Estimates for ideal, clean interfaces

cubic LaH2(111) on trigonal Mg3Sb2(0001); ML-r2SCAN+rVV10 (remark: this method failed a lab check: work of separation); work of separation 1.22 J/m²
monoclinic Ga2Se3(010) on cubic AlAs(110); ML-r2SCAN+rVV10; work of separation 1.34 J/m²
P-3m1 MgBe2N2(0001) on Fm-3m Be2C(111); ML-r2SCAN+rVV10; work of separation 3.67 J/m²
Pm-3m Cu3Au(111) on Pnma Cr3C(010); ML-r2SCAN+rVV10; work of separation 4.27 J/m²
hexagonal NiAs(10-10) on orthorhombic CaNb2O4(010); ML-r2SCAN+rVV10 (remark: this method failed a lab check: work of separation); work of separation 1.43 J/m²
cubic GaP(111)B on rhombohedral NaTmS2(0001); ML-r2SCAN+rVV10; work of separation 0.9 J/m²
hexagonal Er(10-10) on tetragonal CoPt(101); ML-r2SCAN+rVV10; work of separation 4.04 J/m²
hexagonal Hf(0001) on cubic TmIn3(110); ML-r2SCAN+rVV10; work of separation 2.71 J/m²
Cmc21 ZrGeTe4(010) on I-42d CdSnP2(100); ML-r2SCAN+rVV10; work of separation 0.43 J/m²
orthorhombic LaLuO3(001) on tetragonal LaOF(100); ML-r2SCAN+rVV10; work of separation 1.3 J/m²
cubic LaPt2(110) on tetragonal TiH2(101); ML-r2SCAN+rVV10; work of separation 2.29 J/m²
orthorhombic perovskite-structured LaInO3(001)–Pt3Sn(111) interface; ML-r2SCAN+rVV10 (remark: this method failed a lab check: a work of adhesion's change between two substrates); work of separation 1.56 J/m²
cubic FeNi3(111) on orthorhombic HfSi2(010); ML-r2SCAN+rVV10; work of separation 4.73 J/m²
orthorhombic CoGe2(201) on hexagonal NbN(10-10); ML-r2SCAN+rVV10; work of separation 1.49 J/m²
trigonal HfTe2(0001) on orthorhombic NiSb2(010); ML-r2SCAN+rVV10; work of separation 0.35 J/m²
tetragonal Sn(110) on hexagonal LaSeF(10-10); ML-r2SCAN+rVV10 (remark: this method failed a lab check: work of separation); work of separation 0.47 J/m²
cubic Co2FeAl(111) on monoclinic BaO2H2(001); ML-r2SCAN+rVV10 (remark: this method failed a lab check: work of separation); work of separation 1.15 J/m²
Fm-3m Co(100) on R-3 BaSnF6(01-12); ML-r2SCAN+rVV10 (remark: this method failed a lab check: work of separation); work of separation 0.42 J/m²
cubic ScPd3(110) on cubic ZrMo2(110); ML-r2SCAN+rVV10; work of separation 4.59 J/m²
tetragonal MnPt(001) on tetragonal Cu2ZnSnSe4(100); ML-r2SCAN+rVV10 (remark: this method failed a lab check: work of separation); work of separation 2.17 J/m²
cubic Cr3Si(110) on tetragonal AgGaTe2(110); ML-r2SCAN+rVV10 (remark: this method failed a lab check: work of separation); work of separation 3.19 J/m²
calcium hexaboride-structured YB6(111)–Mo(110) interface; ML-r2SCAN+rVV10 (remark: this method has passed no lab check, and failed one on pairs that react); work of separation 3.63 J/m²
orthorhombic SrRuO3(100) on rhombohedral B6As(10-11); ML-r2SCAN+rVV10 (remark: this method failed a lab check: work of separation); work of separation 2.26 J/m²
tetragonal MoSi2(110) on orthorhombic InS(010); ML-r2SCAN+rVV10 (remark: this method failed a lab check: work of separation); work of separation 1.56 J/m²
tetragonal MgF2(100) on hexagonal LiO(11-20); ML-r2SCAN+rVV10; work of separation 1.21 J/m²
tetragonal TiGa3(112) on hexagonal PtSb(10-10); ML-r2SCAN+rVV10; work of separation 1.65 J/m²
cubic Mo(110) on tetragonal BaO2(001); ML-r2SCAN+rVV10 (remark: this method failed a lab check: work of separation); work of separation 4.64 J/m²
cubic NdB6(111) on tetragonal TiAl(001); ML-r2SCAN+rVV10; work of separation 3.4 J/m²
trigonal CaMg2As2(10-11) on monoclinic PrNbO4(22-1); ML-r2SCAN+rVV10; work of separation 0.84 J/m²
tetragonal CuAlTe2(001) on tetragonal Cu2CdSiTe4(001); ML-r2SCAN+rVV10; work of separation 0.54 J/m²
Pb(111) on LaOCl(001) (matlockite structure); ML-r2SCAN+rVV10 (remark: this method failed a lab check: a work of adhesion's change between two substrates); work of separation 0.29 J/m²
hexagonal NbGe2(10-11) on tetragonal InBi(001); ML-r2SCAN+rVV10; work of separation 1.2 J/m²